Predictions of a model fitted to DFT:

Calculations on IrBi3O6 (P-1) with ML-HSE06+D3 yield a density of 10 g/cm3.
Calculations on CuInO (Pm) with ML-r²SCAN yield a density of 6.9 g/cm3.
Calculations on V2Mn4Ga3 (P-3m1) with ML-r²SCAN yield a density of 6.9 g/cm3.
Calculations on Sc3CaAu2 (P-3m1) with ML-r²SCAN yield a density of 6.9 g/cm3.